Surrogate-model predictions

rhombohedral diyttrium carbide (10-14)/orthorhombic Ba2ZnSb2(010) by ML-predicted r²SCAN+rVV10 (remark: this method failed a lab check: work of separation) -> interfacial work of separation 0.93 J m-2
tetragonal copper dialuminide (101)/cubic MgAu(110) by ML-predicted r²SCAN+rVV10 -> interfacial work of separation 2.04 J m-2
orthorhombic iron monoboride (001)/rhombohedral NaTmS2(10-14) by ML-predicted r²SCAN+rVV10 (remark: this method failed a lab check: work of separation) -> interfacial work of separation 1.53 J m-2
orthorhombic tetraindium tritelluride (010)/cubic gallium nitride (110) by ML-predicted r²SCAN+rVV10 -> interfacial work of separation 0.65 J m-2
antifluorite diiridium phosphide (111)/orthorhombic perovskite barium titanate (100) by ML-predicted r²SCAN+rVV10 (remark: this method failed a lab check: work of separation) -> interfacial work of separation 1.44 J m-2
cubic cobalt monosilicide (100)/tetragonal titanium aluminide (110) by ML-predicted r²SCAN+rVV10 -> interfacial work of separation 3.47 J m-2
hexagonal ruthenium(0001)/cubic Sc3InN(110) by ML-predicted r²SCAN+rVV10 -> interfacial work of separation 2.94 J m-2
face-centered cubic platinum(110)/body-centered cubic niobium(111) by ML-predicted r²SCAN+rVV10 -> interfacial work of separation 6.42 J m-2
cubic scandium monoselenide (100)/tetragonal Cu2ZnSiTe4(001) by ML-predicted r²SCAN+rVV10 (remark: this method failed a lab check: work of separation) -> interfacial work of separation 0.46 J m-2
NaCl-type indium monotelluride (110)/hexagonal Mo2GaC(0001) by ML-predicted r²SCAN+rVV10 -> interfacial work of separation 2.83 J m-2
hexagonal yttrium diboride (11-20)/tetragonal dititanium nitride (111) by ML-predicted r²SCAN+rVV10 -> interfacial work of separation 3.11 J m-2
orthorhombic titanium monosilicide (110)/WC-type zirconium monotelluride (10-11) by ML-predicted r²SCAN+rVV10 -> interfacial work of separation 2.53 J m-2
body-centered cubic sodium(111)/α-Al(111) by ML-predicted r²SCAN+rVV10 -> interfacial work of separation 0.8 J m-2
ε-ZnO2H2(101)/orthorhombic barium bromide (100) by ML-predicted r²SCAN+rVV10 -> interfacial work of separation 0.76 J m-2
orthorhombic diniobium carbide (011)/α-Al(100) by ML-predicted r²SCAN+rVV10 -> interfacial work of separation 3.08 J m-2
cubic LaZn(110)/orthorhombic Ge2ON2(110) by ML-predicted r²SCAN+rVV10 (remark: this method failed a lab check: work of separation) -> interfacial work of separation 3.28 J m-2
hexagonal technetium(10-11)/hexagonal ruthenium(10-10) by ML-predicted r²SCAN+rVV10 -> interfacial work of separation 5.84 J m-2
I4/mmm HfH2(112) on Pm-3m ZrIr3(110) by ML-predicted r²SCAN+rVV10 -> interfacial work of separation 4.16 J m-2
P4/mmm CoPt(001) on I-42d MgGeP2(110) by ML-predicted r²SCAN+rVV10 (remark: this method failed a lab check: work of separation) -> interfacial work of separation 3.29 J m-2
hexagonal boron nitride (0001)/matlockite-type lead fluorobromide (001) by ML-predicted r²SCAN+rVV10 -> interfacial work of separation 0.26 J m-2
hexagonal Ti2AlC(0001)/cubic Laves phase LuIr2(110) by ML-predicted r²SCAN+rVV10 -> interfacial work of separation 5.03 J m-2
Ce(001) on YB-ended YB2(11−21) (aluminium diboride structure) by ML-predicted r²SCAN+rVV10 (remark: this method has passed no lab check, and failed one on pairs that react) -> interfacial work of separation 2.57 J m-2
tetragonal V3B2(100)/body-centered cubic lithium(111) by ML-predicted r²SCAN+rVV10 -> interfacial work of separation 2.51 J m-2
cubic trimolybdenum silicide (110)/hexagonal titanium(0001) by ML-predicted r²SCAN+rVV10 -> interfacial work of separation 5.22 J m-2
cubic lithium bromide (100)/rhombohedral RbHoS2(11-20) by ML-predicted r²SCAN+rVV10 -> interfacial work of separation 0.39 J m-2
hexagonal LaZn5(0001)/tetragonal dititanium nitride (210) by ML-predicted r²SCAN+rVV10 -> interfacial work of separation 2.96 J m-2
L12 ThRh3(111)/loellingite iron diarsenide (010) by ML-predicted r²SCAN+rVV10 (remark: this method failed a lab check: work of separation) -> interfacial work of separation 3.37 J m-2
cubic barium zirconate (100)/orthorhombic Ba3P4(110) by ML-predicted r²SCAN+rVV10 -> interfacial work of separation 1.03 J m-2
CsCl-type TiTc(110)/monoclinic Nb2Se3(10-1) by ML-predicted r²SCAN+rVV10 -> interfacial work of separation 2.18 J m-2
rhombohedral calcium cyanamide (11-20)/cubic aluminum arsenide (110) by ML-predicted r²SCAN+rVV10 -> interfacial work of separation 1.18 J m-2
calcium(001)/rutile-structured silica(110) interface by ML-predicted r²SCAN+rVV10 (remark: this method failed a lab check: a work of adhesion's change between two substrates) -> interfacial work of separation 1.37 J m-2
normal spinel magnesium indium sulfide (100)/cubic argon(100) by ML-predicted r²SCAN+rVV10 -> interfacial work of separation 0.14 J m-2